Estimated by a model fitted to DFT

[ML-estimated r2SCAN+rVV10] tetragonal CuInS2(110)/tetragonal InGaP2(112) [zincblende (110)] interface: ideal work of separation (W_sep) = 1.5 J/m^2
[ML-estimated r2SCAN+rVV10] cubic TmAu(100)/orthorhombic Sr3GeO(010) interface (remark: this method failed a lab check: work of separation): ideal work of separation (W_sep) = 1.7 J/m^2
[ML-estimated r2SCAN+rVV10] orthorhombic CaSnO3(010)/tetragonal CaHI(001) interface: ideal work of separation (W_sep) = 0.4 J/m^2
[ML-estimated r2SCAN+rVV10] tetragonal CrO2(100)/cubic ZnTe(100) interface (remark: this method failed a lab check: work of separation): ideal work of separation (W_sep) = 0.9 J/m^2
[ML-estimated r2SCAN+rVV10] tetragonal Bi2OS2(001)/rhombohedral CdCN2(01-12) interface: ideal work of separation (W_sep) = 0.4 J/m^2
[ML-estimated r2SCAN+rVV10] Ce(111) on ZrSi(210) (FeB structure) (remark: this method has passed no lab check, and failed one on pairs that react): separation work = 2.7 J/m^2
[ML-estimated r2SCAN+rVV10] hexagonal AlTi4N3(0001)/tetragonal Y2BiO2(103) interface: ideal work of separation (W_sep) = 2.7 J/m^2
[ML-estimated r2SCAN+rVV10] cubic TaC(100)/hexagonal Ti3SiC2(10-12) interface: ideal work of separation (W_sep) = 3.1 J/m^2
[ML-estimated r2SCAN+rVV10] P4/mbm Mo3B2(100) on Fm-3m SrF2(110) (remark: this method failed a lab check: work of separation): ideal work of separation (W_sep) = 1.4 J/m^2
[ML-estimated r2SCAN+rVV10] trigonal NiTe2(0001)/cubic AlAs(111)B interface (remark: this method failed a lab check: work of separation): ideal work of separation (W_sep) = 0.8 J/m^2
[ML-estimated r2SCAN+rVV10] VB(111) with a Ni(001) overlayer (remark: this method has passed no lab check, and failed one on pairs that react): separation work = 4.9 J/m^2
[ML-estimated r2SCAN+rVV10] cubic CoGa(111)/hexagonal MoTe2(0001) interface (remark: this method failed a lab check: work of separation): ideal work of separation (W_sep) = 1.2 J/m^2